Surrogate-model predictions

| formula | space group | case | method | remark | result |
|---|---|---|---|---|---|
| 4H-carborundum | P6<sub>3</sub>mc | In-H pair (In<sub>Si</sub>–H<sub>i</sub>) | ML-predicted HSE06 | - | pairing energy (neutral pair from neutral constituents, > 0 is attractive) 3.17 eV |
| polar orthorhombic hafnium(IV) oxide | Pca2<sub>1</sub> | La-O pair (La<sub>Hf</sub>–O<sub>i</sub>) | ML-estimated HSE06 | shallow levels aren't counted | (+1/-1) thermodynamic transition level above the valence band edge 1.2 eV |
| ordered Hf<sub>0.5</sub>Zr<sub>0.5</sub>O<sub>2</sub> | Pc | Sc-W pair (Sc<sub>Hf</sub>–W<sub>Hf</sub>), alloy with ordered site occupancy | ML-predicted HSE06 | - | pairing energy (Sc<sub>Hf</sub><sup>-1</sup> + W<sub>Hf</sub><sup>-3</sup> -> (Sc<sub>Hf</sub>–W<sub>Hf</sub>)<sup>-4</sup>, > 0 is attractive) -0.29 eV |
| GeO2 | P42/mnm | Se migration by the interstitial mechanism, rutile, charge +2 | surrogate r2SCAN | - | migration barrier 1.28 eV |
| cubic Y2O3 | Ia-3 | C on Y's site next to interstitial Cl | ML-estimated HSE06 | - | pairing energy (C<sub>Y</sub><sup>+1</sup> + Cl<sub>i</sub><sup>-1</sup> -> (C<sub>Y</sub>–Cl<sub>i</sub>)<sup>0</sup>, > 0 is attractive) 1.69 eV |
| gallium mononitride (GaN) | - | Sn-Be pair (Sn<sub>Ga</sub>–Be<sub>i</sub>) | estimated HSE06 | - | pairing energy (E<sub>F</sub> = E<sub>v</sub> + E<sub>g</sub>/2, > 0 is attractive) -1.06 eV |
| elemental silicon (Si) | - | interstitial Cr diffusion, charge state +1 | ML-predicted r2SCAN | - | migration barrier 0.73 eV |
| zircon-type ZrSiO<sub>4</sub> | - | Ge-Na pair (Ge<sub>Si</sub>–Na<sub>Zr</sub>) | ML-estimated HSE06 | - | pairing energy (Ge<sub>Si</sub><sup>0</sup> + Na<sub>Zr</sub><sup>0</sup> -> (Ge<sub>Si</sub>–Na<sub>Zr</sub>)<sup>0</sup>, > 0 is attractive) 0.25 eV |
| MgO | Fm-3m | Ti on Mg's site next to interstitial Cr | estimated HSE06 | shallow levels aren't counted | (+2/+1) thermodynamic transition level above the valence band edge 4.17 eV |
| m-zirconium(IV) oxide | - | Ga-In pair (Ga<sub>Zr</sub>–In<sub>Zr</sub>) | estimated HSE06 | - | pairing energy (n-type limit, E<sub>F</sub> = E<sub>c</sub>, > 0 is attractive) -0.02 eV |
| wurtzite beryllium monoxide | P6<sub>3</sub>mc | Ga-S pair (Ga<sub>O</sub>–S<sub>O</sub>) | ML-predicted HSE06 | shallow levels aren't counted | (+3/+2) thermodynamic transition level above the valence band edge 2.4 eV |
| zinc monoselenide (ZnSe) | - | vacancy-F pair (V<sub>Se</sub>–F<sub>i</sub>) | surrogate HSE06 | shallow levels aren't counted | (+1/-1) thermodynamic transition level above the valence band edge 1.74 eV |
| α-aluminum(III) oxide | R-3c | Re-Li pair (Re<sub>Al</sub>–Li<sub>i</sub>) | surrogate HSE06 | shallow levels aren't counted | (+1/0) thermodynamic transition level above the valence band edge 5.84 eV |
| aluminium nitride (AlN) | - | In-N pair (In<sub>Al</sub>–N<sub>i</sub>) | surrogate HSE06 | - | pairing energy (In<sub>Al</sub><sup>0</sup> + N<sub>i</sub><sup>+2</sup> -> (In<sub>Al</sub>–N<sub>i</sub>)<sup>+2</sup>, > 0 is attractive) -0.07 eV |
| 2H-MoS2 | P63/mmc | Ca on Mo's site next to P on S's site | ML-HSE06 | - | pairing energy (n-type limit, E<sub>F</sub> = E<sub>c</sub>, > 0 is attractive) -0.99 eV |
| GaSb | F-43m | Ti migration by the vacancy mechanism, zinc-blende, on Ga's site, paired with a vacancy of Ga, charge +2 | ML-r2SCAN | - | migration barrier 1.67 eV |
| indium gallium zinc oxide (InGaZnO<sub>4</sub>) | P2/m | Ba-W pair (Ba<sub>Zn</sub>–W<sub>Zn</sub>), alloy with ordered site occupancy | ML-estimated HSE06 | - | pairing energy (Ba<sub>Zn</sub><sup>0</sup> + W<sub>Zn</sub><sup>+4</sup> -> (Ba<sub>Zn</sub>–W<sub>Zn</sub>)<sup>+4</sup>, > 0 is attractive) 0.06 eV |
| calcium difluoride (CaF<sub>2</sub>) | Fm-3m | In-Cr pair (In<sub>Ca</sub>–Cr<sub>i</sub>) | ML-estimated HSE06 | shallow levels aren't counted | acceptor ionization energy (0/-1) 7.76 eV |
| wurtzite ZnO | P63mc | interstitial Co next to interstitial K | ML-HSE06 | - | pairing energy (neutral pair from neutral constituents, > 0 is attractive) -0.38 eV |
| zinc-blende Si<sub>0.5</sub>Ge<sub>0.5</sub> | - | Se-O pair (Se<sub>Si</sub>–O<sub>i</sub>), alloy with ordered site occupancy | ML-predicted HSE06 | shallow levels aren't counted | (+2/+1) thermodynamic transition level above the valence band edge 0.47 eV |
| C-type scandium sesquioxide | - | Ag-Sr pair (Ag<sub>Sc</sub>–Sr<sub>Sc</sub>) | surrogate HSE06 | - | pairing energy (neutral pair from neutral constituents, > 0 is attractive) 0.89 eV |
| YF3 | Pnma | Pt migration by the interstitial mechanism, orthorhombic, charge 0 | ML-estimated HSE06 | - | migration barrier 1.15 eV |
| β-Si3N4 | P63/m | Ba on Si's site next to Te on N's site | ML-estimated HSE06 | - | pairing energy (Ba<sub>Si</sub><sup>-2</sup> + Te<sub>N</sub><sup>+1</sup> -> (Ba<sub>Si</sub>–Te<sub>N</sub>)<sup>-1</sup>, > 0 is attractive) 2.24 eV |
| zircon-type hafnium(IV) silicate | - | Mo-vacancy pair (Mo<sub>Hf</sub>–V<sub>Si</sub>) | ML-predicted HSE06 | - | pairing energy (Mo<sub>Hf</sub><sup>0</sup> + V<sub>Si</sub><sup>-4</sup> -> (Mo<sub>Hf</sub>–V<sub>Si</sub>)<sup>-4</sup>, > 0 is attractive) 0.41 eV |